Estimates from a network trained on simulations for possibly hypothetical materials.

ML-DFT (r2SCAN) run on cubic Zr3Sb [Pm-3n, No. 223], one antimony and one zirconium atom with their lattice sites swapped, charge: 0 finished: energy to exchange two nearby atoms = 1.52 eV
ML-DFT (r2SCAN) run on KF [P63/mmc], (0001) surface finished: ionization potential = 6.37 eV
ML-r2SCAN+rVV10 run on amorphous La–Al–Si–O (23.1 at.% La, 12.2 at.% Al, 3.9 at.% Si and 60.8 at.% O) (remark: a learned potential made the glass) finished: formation energy = -3.54 eV/atom
ML-DFT (r2SCAN) run on hexagonal La3BeCrS7 [P63, No. 173] finished: estimated band gap = 1.48 eV
ML-r2SCAN+rVV10 with HSE06 band edges run on orthorhombic HgCa2SeS2 [Cmc21, No. 36], Ca-site vacancy, Δμ at the growth limit of lowest defect ΔH_f (remark: further charges may be stable) finished: formation energy with Fermi level in mid gap = 1.62 eV
ML-r2SCAN+rVV10 run on monolayer WSe2 on Cu(100) finished: unrelaxed work of separation = 0.86 J/m²
an ML model of the study of a defect (r2SCAN, against HSE06's band edges) run on In3GaO6 [Ia-3], interstitial Al (remark: further charges may be stable) finished: defect's formation energy in mid-gap, under the growth that favours it = -0.44 eV
ML-DFT (r2SCAN) run on monoclinic Mg8RuGa2 [C2/m, No. 12] (remark: without LO-TO splitting) finished: top optical phonon = 320 cm⁻¹
ML-r2SCAN with HSE06's shift run on amorphous Hf–Si–O (29.7 at.% Hf, 3.7 at.% Si and 66.7 at.% O) (remark: a learned potential made the glass; this method failed a lab check) finished: estimated Tauc gap = 5.57 eV
ML-r2SCAN+rVV10 run on amorphous Zn37Si18Se45 (remark: a learned potential made the glass) finished: formation energy = -0.49 eV/atom
ML-r2SCAN+rVV10 with HSE06 band edges run on orthorhombic ZnSb(010) on tetragonal CuAlSe2(101) finished: valence offset (film less substrate) = 0.99 eV
ML-r2SCAN+rVV10 with HSE06 band edges run on monoclinic ordered AgAlTe0.5Se1.5 [C2, No. 5], Ag-site vacancy (remark: further charges may be stable) finished: transition level above valence band (0/-1) = 0.15 eV
ML-DFT (r2SCAN) run on orthorhombic Th2ZrNbSb2 [Immm, No. 71] finished: estimated band gap = 0.00 eV
ML-DFT (r2SCAN) run on tetragonal SeCuGeS4 [P42/mnm, No. 136] finished: shear modulus = 13.3 GPa
ML-r2SCAN+rVV10 run on NaCl-type NaI(110)/tetragonal SnO2(100) junction (remark: this method failed a lab check) finished: work of separation = 0.58 J/m²
ML-HSE06 with spin–orbit coupling run on Al0.0625Ga0.9375As0.4375P0.5625/GaAs grown on GaSb(001) (remark: this method failed a lab check) finished: hole barrier from the first layer into the second = -0.12 eV